Estimates, from a fitted model

# ML-estimated melting temperature T_m [K]; ML-estimated linear expansion coefficient [ppm/°C]; ML-estimated Debye θ [kelvin]; ML-estimated thermal conductivity [W/m·K]; ML-estimated volume per atom [Å³]
LuMn = 1477 13 236 13.9 20.7
SrLi = 658 33 179 35.3 39.1
Sm₂₆Al₉Fe₈ = 1022 14 209 1.04 25.5
Ti₂Al₃ = 1727 12 580 29.7 16.16
Ba₃MoO₆ = 1904 12 266 1.27 16.78
Ag2MgGeSe4 = 1070 5.9 191 0.51 25.2
In2SiRh3Se = 1394 12 274 14.4 17.35
GeCl₂ = 415 28 184 1.57 26.0
Ag10Mg3 = 1151 21 221 238 17.26
TlCl3 = 437 32 123 0.77 28.7
Na₃InSe₃ = 995 25 188 1.12 27.1
Tl3LaF6 = 869 25 168 0.64 19.78
Br2O5 = 378 44 222 2.19 15.94
LaSi₃ = 1545 13 405 18.6 19.57
MnAl₂ = 1425 15 527 18.9 14.20
RbVSe3 (space group Pbcm) = 923 29 144 0.72 28.2
SiHg = 663 19 169 17.1 21.2
Na₂EuSeS = 1451 22 262 2.30 25.5
trigonal Cl₂C (space group P-3m1) = 292 34 170 4.31 23.3
Lu0.16Y1.84SiO5 = 2240 6.8 500 3.68 13.20
OSe = 496 32 189 3.74 18.76
CaFeSnS4 (space group Pnma) = 1274 12 283 1.44 23.1
BaGe₂O₅ = 1551 10 394 2.95 14.06
Y2Rh17 = 2064 9 391 45.2 15.20